We used a machine-learned model to estimate what the named method would give for every value below; these are not calculations or measurements. Some random noise has been added.

Within the estimated HSE06 approximation, the pair dissociation energy (energy needed to split the neutral pair into isolated neutral defects) for one Na atom in place of a host Ge atom immediately neighbouring In at a site normally held by Si in SiGe, ordered as zinc blende (the real alloy is random) takes the value about 1.0 eV.
This section concerns an extra Ag atom between lattice sites with Mn at an interstitial site as its nearest neighbour in Si, whose neutral-pair binding energy in estimated HSE06 is about 0.47 eV.
Within the estimated HSE06 approximation, the interstitial trapping energy (energy before capture minus energy after, neutral charge states throughout) for a complex of one vacancy and one As on adjoining lattice sites in Ge with an interstitial Ta atom attached takes the value 3.25 eV.
Estimated HSE06 puts the pair binding energy for the first-neighbour pair formed by the Au_i defect and Be substituting for Si in SiGe (F-43m) (remark: all defects neutral) at 1.2 eV.
For the cluster binding energy (isolated neutral vacancy and dopants minus the neutral cluster) for a vacancy with one B and three C on neighbouring lattice sites in silicon, the estimated HSE06 value is 2.3 eV.
Result for SiGe with an interstitial Zr atom sitting right next to the Ru-on-Ge substitution, estimated HSE06 level, binding energy (neutral pair relative to its separate neutral parts, positive if bound): about 1.6 eV.
In the case of the Ag interstitial as a nearest neighbour of N at an interstitial site in Ge (Fd-3m), the pair binding energy (energy of the isolated neutral defects minus that of the neutral pair) from estimated HSE06 is 1.4 eV.
The estimated HSE06 number for the pairing energy (isolated neutral defects minus neutral pair, positive if bound) of the first-neighbour pair formed by Zr at a site normally held by Ge and an interstitial Nb atom in germanium is about 1.22 eV.
According to estimated HSE06, the neutral binding energy (referenced to the two isolated neutral defects, positive if pairing is favoured) for the Cl interstitial in the first coordination shell of interstitial Cl in germanium equals 0.0 eV.
Result for substitutional W on the Si site and Y on the Si sublattice in adjacent positions in the silicon lattice, estimated HSE06 level, binding energy (drop in energy from two distant neutral defects to one neutral pair): 3.17 eV.
The pair binding strength (energy by which the neutral pair lies below its separate neutral constituents) for a complex of the Zn-on-Ge substitution and substitutional W on the Ge site at nearest-neighbour separation in Ge, according to estimated HSE06, is about 0.18 eV.
Estimated HSE06 predicts the neutral-pair binding energy for the nearest-neighbour configuration of the Au-on-Si substitution and the B interstitial in Si (Fd-3m) to be 1.98 eV.
Here the neutral complex binding energy for Pt on the Si sublattice and the Ag_Si substitutional defect in adjacent positions in the SiGe, ordered as zinc blende (the real alloy is random) lattice is given by estimated HSE06 as 0.4 eV.
In the case of interstitial H bound to a single B2V defect in Ge (Fd-3m), the interstitial detachment energy (cost of moving the added interstitial far from the cluster, all species neutral) from estimated HSE06 is 3.3 eV.
Q: What is the estimated HSE06 cluster binding energy (isolated neutral vacancy and dopants minus the neutral cluster) for the vacancy-dopant cluster SbB2V in silicon? A: about 3.5 eV.
This section concerns the nearest-neighbour configuration of Hf at an interstitial site and Cu at a site normally held by Si in SiGe, whose pairing energy (isolated neutral defects minus neutral pair, positive if bound) in estimated HSE06 is about 2.5 eV.
According to estimated HSE06, the trap binding energy (last interstitial only, all species neutral, positive if trapped) for the defect in germanium made by adding an interstitial Hf atom to a cluster of four Bi substituted next to a vacancy equals 0.4 eV.
